## tetragonal HfZnCs<sub>2</sub>S<sub>4</sub> (I-42m, tetragonal), at 300 K
ML-DFT-r2SCAN results
phonon thermal conductivity (κ<sub>ph</sub>): 1.27 W/m·K

## tetragonal Au<sub>4</sub>Zn<sub>4</sub>La<sub>5</sub> (I4/m, tetragonal)
ML-DFT-r2SCAN results
volume: 24.5 Å³/atom